README: all listed values are machine-learned estimates of what the stated method would give and should not be cited as calculations or measurements. Some random noise has been added.

This section concerns substitutional C on the Si site where TaN meets Si(111) (remark: an idealized interface), whose bulk-to-interface transfer energy (dopant energy at the best interface site minus that in the semiconductor) in ML-estimated r2SCAN meta-GGA is about -1.34 eV.
At the ML-estimated r2SCAN meta-GGA level, the interface segregation energy (lowest-energy interface site minus semiconductor bulk site) for substitutional Sn sitting between the TiN film and the Si(111) surface (remark: an idealized interface) is -0.23 eV.
This section concerns a single Co interstitial located at the Si(110)/Ca<sub>5</sub>Ge<sub>3</sub> boundary (remark: an idealized interface), whose energy of segregation (dopant at the optimal interface site minus dopant in the semiconductor) in ML-estimated r2SCAN meta-GGA is -2.24 eV.
The ML-estimated r2SCAN meta-GGA segregation energy per atom (most stable interface position minus a position inside the semiconductor) for a-PrYO<sub>3</sub> on Ge(001) with one Co atom in an interstitial position at the interface (remark: an idealized interface; a learned potential made the glass) is -0.59 eV.
Entry for interstitial Pd at the interface of PdGe on Ge(111) (remark: an idealized interface): ML-estimated r2SCAN meta-GGA best-site segregation energy (interface minus semiconductor interior) = -1.6 eV.
The ML-estimated r2SCAN meta-GGA result for the segregation energy of interstitial Zn placed at the W<sub>5</sub>Si<sub>3</sub>-on-Si(111) interface (remark: an idealized interface) is -2.09 eV.
At the ML-estimated r2SCAN meta-GGA level, the segregation energy (negative when the best interface site is more stable than a site inside the semiconductor) for the B interstitial at the interface between TaRu (relaxed from COD 1523017) and SiGe(001) (remark: an idealized interface) is -3.94 eV.
For a system consisting of the Ga_Si substitutional defect at the interface between W (bcc) and Si(110) (remark: an idealized interface), the ML-estimated r2SCAN meta-GGA best-site segregation energy is -0.3 eV.
Note on interstitial Al at the interface between Ir (fcc) and Si(001) (remark: an idealized interface): solute segregation energy (energy with the dopant at its preferred interface site less that with it in the semiconductor) with ML-estimated r2SCAN meta-GGA is -3.5 eV.
Checked the ML-estimated r2SCAN meta-GGA segregation energy (energy change on moving the dopant from inside the semiconductor to its most stable interface site) for one Mn atom in an interstitial position sitting between the In (body-centred tetragonal) film and the Ge(111) surface (remark: an idealized interface) and got -2.3 eV.
In ML-estimated r2SCAN meta-GGA, the interfacial dopant segregation energy associated with substitutional Se on the Si site at the plane of contact between Ti<sub>3</sub>Cu<sub>4</sub> (relaxed from COD 1525233) and Si(110) (remark: an idealized interface) is -2.5 eV.
For an extra Co atom between lattice sites at the Mg/SiGe(110) interface (remark: an idealized interface), ML-estimated r2SCAN meta-GGA gives the segregation energy (minimum dopant energy over interface sites minus its energy within the semiconductor) as -1.6 eV.
We report the ML-estimated r2SCAN meta-GGA segregation energy per atom (most stable interface position minus a position inside the semiconductor) for a single Pd interstitial at the Si(110) face beneath a layer of Ta<sub>2</sub>B (remark: an idealized interface) as about -1.44 eV.
For an interface between Sc<sub>3</sub>Si<sub>5</sub> (AlB2 type with ordered vacancies) and Si(001) containing a single Fe interstitial (remark: an idealized interface), the interface segregation energy (referenced to the dopant inside the semiconductor, negative if the best interface site attracts it) expected from ML-estimated r2SCAN meta-GGA is about -1.89 eV.
For a system consisting of interstitial Hf at an interface site in the YCu<sub>2</sub>/SiGe(001) stack (remark: an idealized interface), the ML-estimated r2SCAN meta-GGA interface segregation energy (lowest-energy interface site minus semiconductor bulk site) is about -2.5 eV.
Density functional theory with ML-estimated r2SCAN meta-GGA puts the dopant segregation energy (positive if the dopant prefers the semiconductor interior to every interface site) for an interface between Ti<sub>5</sub>Si<sub>3</sub> and Ge(001) containing the Sb-on-Ge substitution (remark: an idealized interface) at -1.54 eV.
ML-estimated r2SCAN meta-GGA predicts the interface segregation energy (lowest-energy interface site minus semiconductor bulk site) for interstitial Li at the interface of SiGe(110) with an overlayer of Cu (remark: an idealized interface) to be about -1.0 eV.
Method: ML-estimated r2SCAN meta-GGA; property: dopant segregation energy (positive if the dopant prefers the semiconductor interior to every interface site); structure: an interface between MoNi<sub>3</sub> (relaxed from COD 1522820) and Si(110) containing one Hf atom in an interstitial position (remark: an idealized interface); value: about -3.13 eV.
